Surrogate-model predictions

Q: What does ML-predicted HSE06 give for a pair made of a magnesium vacancy and a magnesium vacancy in periclase (MgO) (remark: shallow levels aren't counted)?
A: The transition level ε(+1/0) measured from the VBM is 0.08 eV.

Q: What does ML-predicted r2SCAN give for migration of the iodine interstitial in ordered zinc-blende Si0.5Ge0.5 (F-43m) (q = -1)?
A: The migration barrier is 1.36 eV.

Q: What does ML-estimated HSE06 give for a pair made of an interstitial manganese atom and an interstitial nitrogen atom in InGaZnO4 (P2/m) (ordered alloy)?
A: The complex binding energy for Mn_i^{+2} + N_i^{+2} → (Mn_i–N_i)^{+4} (isolated defects minus complex) is -0.46 eV.

Task: estimate the estimated HSE06 result for migration of the tantalum interstitial in corundum Al2O3 (R-3c) (q = +3).
Answer: migration barrier 3.44 eV

Task: estimate the estimated HSE06 result for a pair made of a substitutional phosphorus impurity at the hafnium site and an interstitial cobalt atom in HfO2 (Pca2_1) (remark: shallow levels aren't counted).
Answer: transition level ε(0/-1) measured from the VBM 4.45 eV

Task: estimate the ML-predicted HSE06 result for B on Si's site next to Zn on Si's site in 4H-SiC (P63mc) (remark: shallow levels aren't counted).
Answer: transition level ε(-1/-2) measured from the VBM 1 eV

Task: estimate the surrogate r2SCAN result for V_Cd-mediated Sn_Cd diffusion in zinc-blende CdTe (F-43m) (q = 0).
Answer: migration barrier 1.45 eV

Task: estimate the ML-predicted HSE06 result for Cd on Ge's site next to interstitial N in α-quartz GeO2 (P3121) (remark: shallow levels aren't counted).
Answer: transition level ε(+1/0) measured from the VBM 1.56 eV

Q: What does surrogate HSE06 give for a pair made of a substitutional carbon impurity at the zirconium site and an interstitial copper atom in monoclinic ZrO2 (P2_1/c) (remark: shallow levels aren't counted)?
A: The transition level ε(+3/+2) measured from the VBM is 0.58 eV.

Q: What does estimated r2SCAN give for Sb migration by the vacancy mechanism in In2O3 (Ia-3) (bixbyite, on In's site, paired with a vacancy of In, charge -1)?
A: The migration barrier is 2.83 eV.

Task: estimate the ML-HSE06 result for a pair made of a substitutional carbon impurity at the oxygen site and a substitutional sulfur impurity at the oxygen site in hexagonal La2O3 (remark: shallow levels aren't counted).
Answer: transition level ε(+2/+1) measured from the VBM 3.04 eV

Q: What does estimated HSE06 give for a pair made of an interstitial lithium atom and an interstitial vanadium atom in c-Si?
A: The complex binding energy for Fermi energy at mid-gap (isolated defects minus complex) is -0.01 eV.

Task: estimate the surrogate HSE06 result for a pair made of a substitutional magnesium impurity at the gallium site and a substitutional molybdenum impurity at the gallium site in wurtzite GaN (remark: shallow levels aren't counted).
Answer: transition level ε(+2/+1) measured from the VBM 1.23 eV

Q: What does ML-estimated HSE06 give for a pair made of an interstitial nitrogen atom and an interstitial sodium atom in alpha-quartz SiO2 (P3_221) (remark: shallow levels aren't counted)?
A: The transition level ε(0/-2) measured from the VBM is 7.56 eV.

Q: What does ML-r2SCAN give for migration of the potassium interstitial in rutile SnO2 (P4_2/mnm) (q = +1)?
A: The migration barrier is 0.29 eV.

Q: What does ML-predicted HSE06 give for a pair made of a substitutional sulfur impurity at the nitrogen site and an interstitial oxygen atom in β-Si3N4 (P6_3/m) (remark: shallow levels aren't counted)?
A: The transition level ε(-1/-3) measured from the VBM is 5.61 eV.